Task: estimate the ML-DFT (r2SCAN) result for Sr₂CuO₂F₂ [I4/mmm, No. 139] (T/K = 300).
Answer: lattice thermal diffusivity 2.65 mm²/s

Q: What does ML-DFT (r2SCAN) give for BaBePd₂O₆ [C2, No. 5] (T/K = 300)?
A: The lattice thermal diffusivity is 4.0 mm²/s.

Task: estimate the ML-DFT (r2SCAN) result for CaZnOS [P-1] (at 300 K).
Answer: lattice thermal diffusivity 2.26 mm²/s

Task: estimate the ML-DFT (r2SCAN) result for Mg3Al2Cu4Mo2Se14 [P3121] (at 300 K).
Answer: lattice thermal diffusivity 1.49 mm²/s

Q: What does ML-DFT (r2SCAN) give for AlAu₃O₆ [P1, No. 1] (T/K = 300)?
A: The lattice thermal diffusivity is 6.0 mm²/s.

Task: estimate the ML-DFT (r2SCAN) result for Ag₂CdGeS₄ [Pna2₁, No. 33] (T/K = 300).
Answer: lattice thermal diffusivity 0.322 mm²/s

Task: estimate the ML-DFT (r2SCAN) result for RaMoO3(TeO3) [P21/c] (at 300 K).
Answer: lattice thermal diffusivity 0.56 mm²/s

Task: estimate the ML-DFT (r2SCAN) result for LaSn₃Te₂Ir₃Se₃ [R32, No. 155] (T/K = 300).
Answer: lattice thermal diffusivity 1.18 mm²/s